Neural-network predictions for real and hypothetical materials (not simulated directly).

| Formula | Symmetry | Theory | Plasmonic quality −ε1/ε2 at 633 nm |
|---|---|---|---|
| Ca5Ga10Cu3Ge4Au2 | No. 115 | ML-r2SCAN meta-GGA | 0.11 |
| AlCo3 | No. 59 | ML-r2SCAN meta-GGA | 0.48 |